Estimates for ideal, clean interfaces

surrogate r2SCAN+rVV10 predicts that W(100) [Pm-3n]/rhombohedral CaCN2(11-20) (remark: this method failed a lab check: work of separation) has a separation work of 1.4 J/m². surrogate r2SCAN+rVV10 gives P6/mmm ZrB2(10-11) on P63/mmc Ti(10-10) a separation work of 4.3 J/m². surrogate r2SCAN+rVV10 predicts that orthorhombic ZrO2(100)/cubic Sr3BiN(110) has a separation work of 0.9 J/m². surrogate r2SCAN+rVV10 gives Fm-3m Ag(110) on P4/mbm V3B2(100) a separation work of 2.8 J/m². surrogate r2SCAN+rVV10 gives C2/c ZnSiO3(100) on C2/c LiTa3O8(010) a separation work of 1.4 J/m². surrogate r2SCAN+rVV10 predicts that P63/mmc Mg(10-11) on R-3m PdCoO2(0001) has a separation work of 4.8 J/m². surrogate r2SCAN+rVV10 gives the ZrSiO4(100)/Ca(111) interface (remark: this method failed a lab check: a work of adhesion's change between two substrates) an ideal work of separation (W_sep) of 1.5 J/m². surrogate r2SCAN+rVV10 gives Fm-3m NdSb(100) on Fm-3m Yb(110) a separation work of 1.2 J/m².